Machine-learning estimates, not calculations

crystal & functional & remark & result \\
\hline
Ni3C(10-14) (R-3c) covered by FeRh(100) (Pm-3m) & ML-estimated r2SCAN+rVV10 & - & ideal work of separation (W_sep) 4.57 J m⁻² \\
DyH2(111) (Fm-3m) covered by Ir2Si(001) (Pnma) & ML-estimated r2SCAN+rVV10 & - & ideal work of separation (W_sep) 3.06 J m⁻² \\
MgBe2N2(0001) (P-3m1) covered by FeAs2(010) (Pnnm) & ML-estimated r2SCAN+rVV10 & - & ideal work of separation (W_sep) 0.58 J m⁻² \\
Cd(0001) bonded to Mo-ended MoB2(0001) (rhombohedral MoB2 structure) & ML-estimated r2SCAN+rVV10 & this method has passed no lab check, and failed one on pairs that react & separation work 2.93 J m⁻² \\